Formula & Space group & System & Method & Result \\
\hline
AgBi(SO4)2 & Pna21 & - & ML-r²SCAN & estimated V(∂E$_g$^dir/∂V) -1.62 eV \\
trigonal LuScPa$_2$PoIrO$_{13}$ & P$\bar{3}$1c, No. 163 & - & ML-r2SCAN shifted to the HSE06 gap & n(E ⊥ c) at 589 nm 3.04 \\
orthorhombic LaRu$_2$Ba$_{10}$ & Cmcm, No. 63 & - & ML-r²SCAN & spectral width of the indefinite-permittivity range 0.000 eV \\
orthorhombic Zr$_3$PdTe & Cmcm, No. 63 & - & ML-r²SCAN & cohesive energy 5.37 eV per atom \\
triclinic La$_6$Si$_4$Te$_{17}$ & P$\bar{1}$, No. 2 & - & ML-r²SCAN & energy difference between the first and second conduction bands 0.06 eV \\
rhombohedral Au$_3$PtAg$_3$ & R$\bar{3}$, No. 148 & - & ML-r²SCAN & estimated band gap including spin-orbit coupling 0.00 eV \\
LiSrN & Pnma & - & ML-r²SCAN & average energy of the polar longitudinal-optic modes 52.4 meV \\
hexagonal Sc$_7$Os$_3$Zr$_8$ & P6/mmm, No. 191 & - & ML-r²SCAN & C$_{13}$ 69 GPa \\
trigonal AgNaSnBr$_6$ & P312, No. 149 & - & ML-HSE & estimated smallest same-k valence-to-conduction gap with SOC 1.85 eV \\
orthorhombic MoNiPd & Pnma, No. 62 & - & ML-r²SCAN & interband part of Im ε(ω) at a photon energy of 0.75 eV 50.1 \\
monoclinic Ag$_2$CdSnSe$_2$S$_2$ & C2, No. 5 & arsenic substituting for sulfur (As$_\text{S}$) & ML-r2SCAN+rVV10, against HSE06's band edges & ionization energy of the deepest defect level, measured from the nearer band edge 0.368 eV \\
rhombohedral cesium hexafluoroaluminate (Cs$_3$AlF$_6$) & R$\bar{3}$, No. 148 & - & ML-r²SCAN & volume 20.1 Å^3/atom \\